Estimates for ideal, clean interfaces

At the surrogate r²SCAN+rVV10 level, the hcp Tl (10$\bar{1}$1)/cubic Mo$_{3}$Si (110) interface shows a work of separation of 2.28 J/m².
At the surrogate r²SCAN+rVV10 level, the monoclinic TaSe$_{3}$ (001)/rhombohedral BaTiF$_{6}$ (01$\bar{1}$2) interface (remark: this method failed a lab check: work of separation) shows a work of separation of 0.22 J/m².
At the surrogate r²SCAN+rVV10 level, the antifluorite K$_{2}$S (110)/cubic C (110) interface shows a work of separation of 0.81 J/m².
According to surrogate r²SCAN+rVV10, the trigonal Ta$_{2}$C (0001)/α-GaGeTe (0001) interface (remark: this method failed a lab check: work of separation) has a work of separation of 1.34 J/m².